At the ML-r²SCAN level, Zr9Pd2W2CN6 [P2_1/c] shows a plasma frequency of 2.83 eV.
According to ML-r²SCAN, Mg6Ga6Cu3NiAu [P-3m1] has a plasma frequency of 5.97 eV.
According to ML-r²SCAN, La2Rh3IrAl4 [I-4m2] has a plasma frequency of 3.75 eV.
At the ML-r²SCAN level, GePdTl [P-62m] shows a plasma frequency of 4.83 eV.